Machine-learning estimates, not calculations

## P63/mmc WSe2(0001) on Pnna SnWO4(010)
ML-predicted r2SCAN+rVV10 results
work of separation: 0.2 J/m²

## titanium diantimonide (101) [I4/mcm] on a NaTmS2(10-14) [R-3m] substrate
ML-predicted r2SCAN+rVV10 results
remark: this method failed a lab check: work of separation
work of separation: 0.7 J/m²

## P3221 CaIr2P2(10-10) on I-42m Ag2BaGeS4(001)
ML-predicted r2SCAN+rVV10 results
work of separation: 1.1 J/m²

## Pnma YF3(010) on Fd-3m MgSc2S4(110)
ML-predicted r2SCAN+rVV10 results
work of separation: 0.5 J/m²

## Fm-3m PrH2(110) on Pmmn TaNi3(001)
ML-predicted r2SCAN+rVV10 results
work of separation: 2.4 J/m²

## C2/m TiO(20-1) on Fm-3m Ag(111)
ML-predicted r2SCAN+rVV10 results
work of separation: 1.8 J/m²

## niobium-tin(110) [Pm-3n] on an YIr2(110) [Fd-3m] substrate
ML-predicted r2SCAN+rVV10 results
work of separation: 6.5 J/m²

## Fm-3m Ni(100) on R-3m B6As(10-11)
ML-predicted r2SCAN+rVV10 results
remark: this method failed a lab check: work of separation
work of separation: 3.4 J/m²

## tantalum monoboride (101) (CrB type) covered by CuPd(110)
ML-predicted r2SCAN+rVV10 results
remark: this method has passed no lab check, and failed one on pairs that react
work of separation: 3.8 J/m²

## Pt2Te3(0001) [R-3m] on a lanthanum yttrium oxide (110) [Pnma] substrate
ML-predicted r2SCAN+rVV10 results
remark: this method failed a lab check: work of separation
work of separation: 0.4 J/m²

## P63/mcm Sc5Si3(10-10) on P4/nmm AgLaOS(102)
ML-predicted r2SCAN+rVV10 results
remark: this method failed a lab check: work of separation
work of separation: 2.2 J/m²

## thallium bismuth telluride (0001) [R-3m] on an Ag2BaS2(0001) [P-3m1] substrate
ML-predicted r2SCAN+rVV10 results
work of separation: 0.6 J/m²

## Nb5N6(0001) [P63/mcm] on a lithium niobite (0001) [P63/mmc] substrate
ML-predicted r2SCAN+rVV10 results
remark: this method failed a lab check: work of separation
work of separation: 3.1 J/m²

## P-3m1 Rb2PtC2(10-10) on F-43m BeSe(100)
ML-predicted r2SCAN+rVV10 results
work of separation: 0.8 J/m²

## palladium silicide (11-21) [P-62m] on a dinickel silicide (001) [Pnma] substrate
ML-predicted r2SCAN+rVV10 results
work of separation: 3.2 J/m²

## praseodymium oxytelluride (101) [I4/mmm] on a zirconium silicate (100) [I41/amd] substrate
ML-predicted r2SCAN+rVV10 results
work of separation: 0.7 J/m²

## Ag3Sn(100) [Pmmn] on an yttrium phosphate (100) [I41/amd] substrate
ML-predicted r2SCAN+rVV10 results
remark: this method failed a lab check: work of separation
work of separation: 0.6 J/m²

## Pnma Sr2Ge(001) on I4/mmm Sr2TiO4(001)
ML-predicted r2SCAN+rVV10 results
work of separation: 0.7 J/m²

## P213 PdGa(111) on P-31m InSiTe3(0001)
ML-predicted r2SCAN+rVV10 results
remark: this method failed a lab check: work of separation
work of separation: 1.3 J/m²

## diniobium carbide (201) [Pnma] on a tin dioxide (100) [P42/mnm] substrate
ML-predicted r2SCAN+rVV10 results
remark: this method failed a lab check: work of separation
work of separation: 3.5 J/m²

## tungsten carbide (10-10) [P-6m2] on a BST50(110) [I4mm] [perovskite (100)] substrate
ML-predicted r2SCAN+rVV10 results
remark: this method failed a lab check: work of separation
work of separation: 1.2 J/m²

## BaNbO3(100) [Pm-3m] on a K2PtS2(001) [Immm] substrate
ML-predicted r2SCAN+rVV10 results
remark: this method failed a lab check: work of separation
work of separation: 0.5 J/m²

## Cu6Sn5(100) [C2/c] on a scandium trialuminide (110) [Pm-3m] substrate
ML-predicted r2SCAN+rVV10 results
work of separation: 2.3 J/m²

## Ti2GaC(0001) [P63/mmc] on a cadmium oxide (100) [Fm-3m] substrate
ML-predicted r2SCAN+rVV10 results
remark: this method failed a lab check: work of separation
work of separation: 5.2 J/m²